## Fm-3m Cu(100) on Pnma SrCaGe(100)
ML-r2SCAN+rVV10 results
remark: this method failed a lab check
work of separation (WoS): 1.34 J/m²